Surrogate-model predictions

formula  space group  system  theory  remark  transition level ε(0/2-) measured from the VBM [eV]
β-Ga2O3  C2/m  Na on Ga's site next to Te on O's site  ML-predicted hybrid DFT (HSE06)  shallow levels aren't counted  2.58